# Output of a DFT surrogate for known or invented materials (not first-principles results)

triclinic AsS4Sc in P-1
functional: ML-r2SCAN+rVV10 shifted to the HSE06 gap
Abbe number: 9.8

trigonal FeMn2Sb4Zr in P-3m1
functional: ML-r2SCAN+rVV10
size of the spin polarisation at Fermi level: 17.5 %

rhombohedral sodium hydrogen fluoride in R-3m
functional: ML-DFT (r2SCAN)
vibrational free energy (100 K): 93.0 meV/atom

tetragonal AuPtSi2Y in I-4m2
functional: ML-DFT (r2SCAN)
reflectance (633 nm): 47.0 %

rhombohedral Cr4H2IN in R-3m, neutral vacant N site (Va_{N})
functional: ML-DFT (r2SCAN)
change of the net moment by a vacancy: 0.488 μB

monoclinic La6Mg5Pd in P21/c
functional: ML-DFT (r2SCAN)
interband ε2 (5 eV): 4.79

tetragonal O12Sc2SrTi4 in P4/nbm
functional: ML-DFT (r2SCAN)
electron mass (in the ab plane): 1.82 m_e

monoclinic Cu2Ga3Mg4 in C2/m
functional: ML-DFT (r2SCAN)
absorption of a small sphere in water (700 to 1350 nm): 3.21 μm²/μm³

rhombohedral AlNiSc8Zn6 in R-3c
functional: ML-DFT (r2SCAN)
remark: probably metallic, and in good metals electrons carry most of the heat
minimum lattice thermal conductivity: 0.95 W/(m K)

trigonal AsTi2 in P-3m1
functional: ML-DFT (r2SCAN)
elastic constant (C13): 82 GPa

amorphous Hf44Fe34In11Sn11 oxide
functional: ML-r2SCAN+rVV10
remark: a learned potential made the glass
mean coordination of the cations: 5.81

rhombohedral Mg2O6SbTl in R-3
functional: ML-r2SCAN+rVV10
volume: 11.7 Å³ per atom

film of cubic YB6(110) on HfO2(010) [Pbca]
functional: ML-r2SCAN+rVV10 with HSE06 band edges
remark: this method failed a lab check
hole barrier: 4.68 eV

monoclinic CrNbS3 in P21/m
functional: ML-DFT (r2SCAN)
width of hyperbolic range: 0.059 eV

trigonal Ga4LaLiSi4 in P-3m1
functional: ML-DFT (r2SCAN)
states at Fermi level: 0.175 per eV per atom

rhombohedral Cr2GaMn2V10W2 in R-3m
functional: ML-DFT (r2SCAN)
volume: 13.4 Å³ per atom